InAs/In0.6875Al0.3125As0.25P0.75 heterostructure, coherently strained to (001)-oriented InP by ML-HSE06+SOC (remark: this method failed a lab check) → valence band offset E_v(InAs) − E_v(In0.6875Al0.3125As0.25P0.75) 0.55 eV
In0.5Ga0.5P/Al0.5Ga0.5As heterostructure, coherently strained to (001)-oriented GaAs by ML-HSE06+SOC (remark: this method failed a lab check) → valence band offset E_v(In0.5Ga0.5P) − E_v(Al0.5Ga0.5As) -0.19 eV
Ge/Al0.6875Ga0.3125As0.4375Sb0.5625 on Ge(001) by ML-HSE06+SOC (remark: this method failed a lab check) → valence band offset E_v(Ge) − E_v(Al0.6875Ga0.3125As0.4375Sb0.5625) 0.22 eV
Si0.4375Ge0.4375Sn0.125/Si heterostructure, coherently strained to (110)-oriented Si0.875Sn0.125 by ML-HSE06+SOC (remark: this method failed a lab check) → valence band offset E_v(Si0.4375Ge0.4375Sn0.125) − E_v(Si) 0.59 eV
AlAs0.5625P0.4375/Al0.125Ga0.875As0.25P0.75 on AlAs0.5625P0.4375(001) by ML-HSE06+SOC (remark: this method failed a lab check) → valence band offset E_v(AlAs0.5625P0.4375) − E_v(Al0.125Ga0.875As0.25P0.75) -0.42 eV
In0.5Ga0.5P/Al0.25Ga0.75As heterostructure, coherently strained to (001)-oriented GaAs by ML-HSE06+SOC (remark: this method failed a lab check) → valence band offset E_v(In0.5Ga0.5P) − E_v(Al0.25Ga0.75As) -0.33 eV
In0.125Ga0.875As0.8125P0.1875/Si0.71875Ge0.28125 heterostructure, coherently strained to (001)-oriented GaAs by ML-HSE06+SOC (remark: this method failed a lab check) → valence band offset E_v(In0.125Ga0.875As0.8125P0.1875) − E_v(Si0.71875Ge0.28125) -0.10 eV
Zn0.1875Cd0.8125S/Cd0.6875Mg0.3125Te heterostructure, coherently strained to (001)-oriented CdTe by ML-HSE06+SOC (remark: this method failed a lab check) → valence band offset E_v(Zn0.1875Cd0.8125S) − E_v(Cd0.6875Mg0.3125Te) -0.50 eV
InAs0.625P0.375/In0.125Al0.6875Ga0.1875As0.4375Sb0.5625 heterostructure, coherently strained to (001)-oriented InP by ML-HSE06+SOC (remark: this method failed a lab check) → valence band offset E_v(InAs0.625P0.375) − E_v(In0.125Al0.6875Ga0.1875As0.4375Sb0.5625) -0.28 eV
GaAs0.25Sb0.75/In0.0625Al0.9375Sb on In0.482Al0.518As(110) by ML-HSE06+SOC (remark: this method failed a lab check) → valence band offset E_v(GaAs0.25Sb0.75) − E_v(In0.0625Al0.9375Sb) 0.14 eV
In0.875Al0.125As0.5625P0.4375/In0.8125Ga0.1875As heterostructure, coherently strained to (001)-oriented In0.25Ga0.75As by ML-HSE06+SOC (remark: this method failed a lab check) → valence band offset E_v(In0.875Al0.125As0.5625P0.4375) − E_v(In0.8125Ga0.1875As) -0.28 eV
MgSe/In0.1875Al0.8125As heterostructure, coherently strained to (001)-oriented GaAs by ML-HSE06+SOC (remark: this method failed a lab check) → valence band offset E_v(MgSe) − E_v(In0.1875Al0.8125As) -1.53 eV
GaAs0.3125Sb0.6875/In0.125Ga0.875As heterostructure, coherently strained to (110)-oriented InP by ML-HSE06+SOC (remark: this method failed a lab check) → valence band offset E_v(GaAs0.3125Sb0.6875) − E_v(In0.125Ga0.875As) 0.50 eV
Si0.21875Ge0.78125/In0.8125Ga0.1875P on In0.375Al0.625As(001) by ML-HSE06+SOC (remark: this method failed a lab check) → valence band offset E_v(Si0.21875Ge0.78125) − E_v(In0.8125Ga0.1875P) 0.89 eV
GaAs0.4375P0.5625/In0.625Al0.1875Ga0.1875As on In0.5Al0.5As(001) by ML-HSE06+SOC (remark: this method failed a lab check) → valence band offset E_v(GaAs0.4375P0.5625) − E_v(In0.625Al0.1875Ga0.1875As) 0.12 eV
Zn0.6875Cd0.3125Se/Zn0.8125Cd0.1875S0.1875Se0.8125 heterostructure, coherently strained to (110)-oriented In0.75Ga0.25P by ML-HSE06+SOC (remark: this method failed a lab check) → valence band offset E_v(Zn0.6875Cd0.3125Se) − E_v(Zn0.8125Cd0.1875S0.1875Se0.8125) 0.08 eV